Output of a DFT surrogate for known or invented materials (not simulated directly)

ML-r2SCAN+rVV10 run on Fm-3m KCl(100) on Pbam PbZrO3(001) (remark: this method failed a lab check) finished: ideal work of separation (W_sep) = 0.91 J/m^2
ML-r2SCAN+rVV10 run on LaSb5O12 (10-14) grown on Sb2S3 (100) (remark: this method failed a lab check) finished: ideal work of separation (W_sep) = 0.52 J/m^2
ML-r2SCAN+rVV10 run on CoSi2 (110) grown on tetragonal PbTiO3 (100), lattice match 2 (remark: this method failed a lab check) finished: ideal work of separation (W_sep) = 1.29 J/m^2
ML-r2SCAN+rVV10 run on I-43d Bi4Ge3O12(100) on C2/c BiVO4(110) (remark: this method failed a lab check) finished: ideal work of separation (W_sep) = 0.78 J/m^2
ML-r2SCAN+rVV10 run on Sb (0001) grown on Rh2P (111) (remark: this method failed a lab check) finished: ideal work of separation (W_sep) = 1.57 J/m^2
ML-r2SCAN+rVV10 run on tetragonal GeO2 (101) grown on Ag2BaGeS4 (110) (remark: this method failed a lab check) finished: ideal work of separation (W_sep) = 0.77 J/m^2
ML-r2SCAN+rVV10 run on TaS2 (0001) grown on Mo3B2 (201) (remark: this method failed a lab check) finished: ideal work of separation (W_sep) = 1.96 J/m^2
ML-r2SCAN+rVV10 run on Ag3Sn (001) grown on Pt2Si (101) (remark: this method failed a lab check) finished: ideal work of separation (W_sep) = 2.08 J/m^2